Estimates from a network trained on simulations

Task: estimate the ML-r2SCAN meta-GGA result for Al9Ru3Sc2 (space group C2/c, No. 15).
Answer: formation energy -0.70 eV/atom

Task: estimate the ML-r2SCAN, quasi-harmonic to first order result for SnNiMg2O4 (space group P2/m, No. 10).
Answer: mean linear thermal expansion at 300 K by r2SCAN 12.8 10⁻⁶/K